Estimated by a model fitted to DFT

ML-estimated HSE06 predicts that interstitial iron (Fe_i) diffusion in 4H-SiC (P63mc, No. 186) (q=+1) has a migration barrier of 2.27 eV.

surrogate r2SCAN gives interstitial rhenium (Re_i) diffusion in GaN (q=+3) a migration barrier of 2.03 eV.

ML-estimated r2SCAN gives interstitial antimony (Sb_i) diffusion in Si (q=-1) a migration barrier of 0.97 eV.

estimated HSE06 gives diffusion of the Hf_Cd-Vac_Cd complex in CdTe (q=-2) a migration barrier of 1.49 eV.

ML-predicted r2SCAN gives Ni migration by the vacancy mechanism in HfO2 (P21/c) (monoclinic, on Hf's site, paired with a vacancy of Hf, charge -2) a migration barrier of 3.23 eV.

ML-r2SCAN predicts that interstitial manganese (Mn_i) diffusion in ZnTe (q=+2) has a migration barrier of 0.57 eV.

estimated r2SCAN predicts that Li migration by the vacancy mechanism in ZnS (F-43m) (zinc-blende, on Zn's site, paired with a vacancy of Zn, charge -3) has a migration barrier of 1.18 eV.

ML-r2SCAN gives diffusion of the C_O-Vac_O complex in tetragonal ZrO2 (P42/nmc, No. 137) (q=-2) a migration barrier of 2.74 eV.

surrogate r2SCAN predicts that diffusion of the Hf_Ga-Vac_Ga complex in GaSb (q=-2) has a migration barrier of 1.91 eV.

estimated HSE06 predicts that diffusion of the Fe_Ge-Vac_Ge complex in rutile GeO2 (P42/mnm, No. 136) (q=-5) has a migration barrier of 2.51 eV.

surrogate HSE06 gives Pt migration by the interstitial mechanism in Si3N4 (P63/m) (β-phase, charge +1) a migration barrier of 0.58 eV.

ML-estimated r2SCAN predicts that interstitial carbon (C_i) diffusion in corundum Al2O3 (R-3c, No. 167) (q=0) has a migration barrier of 2.36 eV.

ML-estimated r2SCAN predicts that W migration by the interstitial mechanism in SnO (P4/nmm) (tetragonal, charge +4) has a migration barrier of 1.34 eV.

surrogate r2SCAN predicts that interstitial platinum (Pt_i) diffusion in hexagonal BN (P63/mmc, No. 194) (q=+2) has a migration barrier of 0.55 eV.

estimated r2SCAN predicts that diffusion of the Ag_Au-Vac_Au complex in Au has a migration barrier of 0.61 eV.

surrogate HSE06 gives S migration by the vacancy mechanism in GaAs (F-43m) (zinc-blende, on As's site, paired with a vacancy of As, charge 0) a migration barrier of 2.56 eV.